Machine-learning estimates, not calculations

We ran surrogate HSE06 on V_Si-mediated Cl_Si diffusion in 4H-silicon carbide (P63mc) (q = -1) and found that its migration barrier is 5.37 eV.